Machine-learning estimates, not calculations

1. gallium antimonide, Al_Ga-C_Sb complex: estimated HSE06 pair binding energy (positive means attraction) for Al_Ga[0] + C_Sb[−] → (Al_Ga-C_Sb)[−] 0.12 eV